Estimates for ideal, clean interfaces

According to ML-predicted r2SCAN+rVV10, a film of Im-3m Cr(100) on Fm-3m NbC(100) has an ideal work of separation of 2.69 J/m^2.

According to ML-predicted r2SCAN+rVV10, a film of Fd-3m MgCu<sub>2</sub>(100) on Pbcn Mo<sub>2</sub>C(111) has an ideal work of separation of 3.51 J/m^2.

According to ML-predicted r2SCAN+rVV10, a film of P2<sub>1</sub>/m Ir<sub>4</sub>Si<sub>5</sub>(001) on P6/mmm VB<sub>2</sub>(10-12) has an ideal work of separation of 4.12 J/m^2.

According to ML-predicted r2SCAN+rVV10, a film of Imm2 Cu<sub>2</sub>GeTe<sub>3</sub>(010) on Fd-3m Gd<sub>2</sub>Ti<sub>2</sub>O<sub>7</sub>(110) (remark: this method failed a lab check: work of separation) has an ideal work of separation of 0.43 J/m^2.

At the ML-predicted r2SCAN+rVV10 level, TiN(001) on LaInO3(010) (orthorhombic perovskite structure) (remark: this method failed a lab check: a work of adhesion's change between two substrates) shows an ideal work of separation of 2.54 J/m^2.

According to ML-predicted r2SCAN+rVV10, a film of R-3m PdCoO<sub>2</sub>(0001) on Pm-3m Ca<sub>3</sub>SnO(110) (remark: this method failed a lab check: work of separation) has an ideal work of separation of 3.69 J/m^2.

At the ML-predicted r2SCAN+rVV10 level, Fm-3m CoSi2(110) on P63/mmc Lu(0001) shows an ideal work of separation of 4.16 J/m^2.

According to ML-predicted r2SCAN+rVV10, a film of Pm-3m NdZn(100) on F-43m CdTe(110) (remark: this method failed a lab check: work of separation) has an ideal work of separation of 1.48 J/m^2.

According to ML-predicted r2SCAN+rVV10, a film of Im-3m W(110) on P-6m2 MoC(11-20) has an ideal work of separation of 5.26 J/m^2.

At the ML-predicted r2SCAN+rVV10 level, a film of C2/m CoGe(110) on Cmcm ScSi(010) shows an ideal work of separation of 2.83 J/m^2.

At the ML-predicted r2SCAN+rVV10 level, a film of P4/mmm CoPt(001) on P6<sub>2</sub>22 NbSi<sub>2</sub>(10-11) shows an ideal work of separation of 4.43 J/m^2.

At the ML-predicted r2SCAN+rVV10 level, a film of Fm-3m LaSe(100) on C2/c Li<sub>3</sub>TaO<sub>4</sub>(001) (remark: this method failed a lab check: work of separation) shows an ideal work of separation of 1.05 J/m^2.

According to ML-predicted r2SCAN+rVV10, P4/mmm NbIr(110) on Fd-3m ZnAl2O4(100) (remark: this method failed a lab check: work of separation) has an ideal work of separation of 3.46 J/m^2.

At the ML-predicted r2SCAN+rVV10 level, a film of P4/mmm FePd(001) on P6<sub>3</sub>/mmc MnAs(10-10) shows an ideal work of separation of 2.99 J/m^2.

According to ML-predicted r2SCAN+rVV10, P6/mmm TaB2(0001) on Pmc21 AlGaN2(100) [wurtzite (11-20)] (remark: this method failed a lab check: work of separation) has an ideal work of separation of 3.12 J/m^2.

At the ML-predicted r2SCAN+rVV10 level, P4/nmm Ba2OTe(001) on P63/mmc BN(0001) shows an ideal work of separation of 0.28 J/m^2.

According to ML-predicted r2SCAN+rVV10, a film of P6/mmm TiB<sub>2</sub>(10-12) on P4/mmm SrNb<sub>4</sub>O<sub>6</sub>(001) has an ideal work of separation of 2.64 J/m^2.

At the ML-predicted r2SCAN+rVV10 level, P63/mmc Na3Sb(0001) on C2/c CaAl4O7(100) shows an ideal work of separation of 0.97 J/m^2.

According to ML-predicted r2SCAN+rVV10, a film of Cmcm YSi(010) on P-3c1 Mg<sub>4</sub>Ta<sub>2</sub>O<sub>9</sub>(0001) (remark: this method failed a lab check: work of separation) has an ideal work of separation of 1.27 J/m^2.

According to ML-predicted r2SCAN+rVV10, a film of Fm-3m Rh(100) on I-4 ZnGa<sub>2</sub>Se<sub>4</sub>(001) (remark: this method failed a lab check: work of separation) has an ideal work of separation of 2.41 J/m^2.

At the ML-predicted r2SCAN+rVV10 level, a film of P6<sub>3</sub>/mmc Ti<sub>2</sub>GaC(10-10) on Pm-3m AuZn(110) shows an ideal work of separation of 2.35 J/m^2.

At the ML-predicted r2SCAN+rVV10 level, a film of Im-3m Cr(111) on Pm-3m ZrIr<sub>3</sub>(111) shows an ideal work of separation of 4.38 J/m^2.

At the ML-predicted r2SCAN+rVV10 level, a film of P4/mmm MnPt(001) on I4<sub>1</sub>/amd Mg<sub>2</sub>NF(001) (remark: this method failed a lab check: work of separation) shows an ideal work of separation of 1.83 J/m^2.

According to ML-predicted r2SCAN+rVV10, a film of Fm-3m TiC(100) on I4/mmm Gd<sub>2</sub>BiO<sub>2</sub>(001) has an ideal work of separation of 2.6 J/m^2.